- Al (aluminium) (Fm-3m), isolated Rh impurity: ML-r²SCAN solution enthalpy referenced to the pure solute element -2.19 eV